Estimates, from a fitted model

For each compound: ML-estimated compression modulus [GPa]; ML-estimated formation enthalpy [eV/atom]; ML-estimated thermal conductivity k [W/(m K)]; ML-estimated θ_D [K]; ML-estimated Youngs modulus [GPa]
HfCl3: 17, -1.96, 9.1, 163, 27.8
ZrCaCl6: 13, -2.34, 1.58, 196, 21.8
Mn2Na9BaSb3Se12: 27, -1.01, 0.58, 193, 34.4
Ta0.3W0.7B: 340, -0.54, 40.6, 550, 547
FReBi: 90, -0.65, 4.63, 207, 108
Sr2BiCu4O8: 110, -1.54, 1.96, 343, 121
Zr1.89Ni2Sn1.11: 150, -0.65, 13.9, 359, 183
PdCo0.7Zn0.3O2: 180, -1.08, 18.2, 376, 146